{"compound": "Sc2SnSe", "space_group": "P6_3/mmc, no. 194", "system": "selenium diffusion via vacancies, path: the easiest", "method": "ML-r2SCAN on a learned potential's paths", "diffusion barrier [eV]": 2.3}
{"compound": "KLiCeO3", "space_group": "P2_1/m, no. 11", "system": "oxygen diffusion via vacancies, ion charge: -2, path: the easiest", "method": "ML-HSE06 on a learned potential's paths", "diffusion barrier [eV]": 0.6}
{"compound": "AgInO2", "space_group": "R-3m, no. 166", "system": "silver diffusion via vacancies, ion charge: 1, path: the easiest", "method": "ML-r2SCAN on a learned potential's paths", "diffusion barrier [eV]": 0.5}
{"compound": "AlMoO3", "space_group": "P2_1/c, no. 14", "system": "molybdenum diffusion via vacancies, ion charge: 2, path: the easiest", "method": "ML-HSE06 on a learned potential's paths", "diffusion barrier [eV]": 2.1}
{"compound": "K2InGaSn4", "space_group": "P21", "system": "K migration by the vacancy mechanism, path: the easiest", "method": "ML-r2SCAN+rVV10 on a learned potential's paths", "diffusion barrier [eV]": 0.6}
{"compound": "NbNiMg", "space_group": "Pnma, no. 62", "system": "interstitial magnesium diffusion, path: the easiest", "method": "ML-r2SCAN on a learned potential's paths", "diffusion barrier [eV]": 0.2}
{"compound": "Ca5(BS3)3F", "space_group": "Cm, no. 8", "system": "calcium diffusion via vacancies, ion charge: 2, path: the easiest", "method": "ML-HSE06 on a learned potential's paths", "diffusion barrier [eV]": 0.7}
{"compound": "SiCoRu2B", "space_group": "P4/mmm", "system": "Ru migration by the vacancy mechanism, path: the easiest", "method": "ML-r2SCAN on a learned potential's paths", "diffusion barrier [eV]": 3.1}
{"compound": "Fe2B", "space_group": "I4/mcm, no. 140", "system": "iron diffusion via vacancies, path: the easiest", "method": "ML-r2SCAN on a learned potential's paths", "diffusion barrier [eV]": 1.3}
{"compound": "BaNb4O11", "space_group": "P6_322, no. 182", "system": "interstitial barium diffusion, ion charge: 2, path: the easiest", "method": "ML-HSE06 on a learned potential's paths", "diffusion barrier [eV]": 1.6}
{"compound": "Ca2VYO6", "space_group": "P2_1/m, no. 11", "system": "calcium diffusion via vacancies, ion charge: 2, path: the easiest", "method": "ML-r2SCAN+U on a learned potential's paths", "diffusion barrier [eV]": 1.5}
{"compound": "Ca2Si2GeRu4O18", "space_group": "P-1, no. 2", "system": "interstitial calcium diffusion, ion charge: 2, path: the easiest", "method": "ML-r2SCAN on a learned potential's paths", "diffusion barrier [eV]": 1.0}
{"compound": "Ba2Hf6Mo2O19", "space_group": "C2/m, no. 12", "system": "interstitial barium diffusion, ion charge: 2, path: the easiest", "method": "ML-HSE06 on a learned potential's paths", "diffusion barrier [eV]": 2.3}
{"compound": "YLuTe3", "space_group": "P2/m, no. 10", "system": "tellurium diffusion via vacancies, ion charge: -2, path: the easiest", "method": "ML-r2SCAN on a learned potential's paths", "diffusion barrier [eV]": 1.8}
{"compound": "C16H14N4O2", "space_group": "P-1, no. 2", "system": "hydrogen diffusion via vacancies, ion charge: 1, path: the easiest", "method": "ML-HSE06 on a learned potential's paths", "diffusion barrier [eV]": 0.7}
{"compound": "SrZn2O(TeO3)2", "space_group": "R32", "system": "Sr migration by the vacancy mechanism, charge: 3, path: the easiest", "method": "ML-HSE06 on a learned potential's paths", "diffusion barrier [eV]": 1.7}